## amorphous silicon titanium oxynitride (Ti/(Si+Ti) = 0.21, N/(N+O) = 0.38)
ML-DFT (r2SCAN) results
remark: a learned potential made the glass
estimated gap with tail states: 1.9 eV

## amorphous Ti77Sc23 oxide
ML-hybrid DFT (HSE06) results
remark: a learned potential made the glass
estimated gap with tail states: 3.9 eV

## amorphous Ge0.22Te0.24Se0.54
ML-hybrid DFT (HSE06) results
remark: a learned potential made the glass
estimated gap without tail states: 1.9 eV

## amorphous As92Sc8 oxide
ML-DFT (r2SCAN) results
remark: a learned potential made the glass
estimated gap with tail states: 3.3 eV

## amorphous S57Te43
ML-r²SCAN+D3 results
remark: a learned potential made the glass
estimated gap without tail states: 1.1 eV

## amorphous Ge–Si–Sb–Se (6 at.% Ge, 11 at.% Si, 17 at.% Sb and 66 at.% Se)
ML-r²SCAN+D3 results
remark: a learned potential made the glass
estimated gap without tail states: 1.8 eV

## amorphous Si53Ta47 oxide
ML-DFT (r2SCAN) results
remark: a learned potential made the glass
estimated gap with tail states: 4.0 eV

## amorphous titanium magnesium silicon oxynitride (Mg/(Ti+Mg+Si) = 0.17, Si/(Ti+Mg+Si) = 0.12, N/(N+O) = 0.24)
ML-DFT (r2SCAN) results
remark: a learned potential made the glass
estimated gap with tail states: 2.2 eV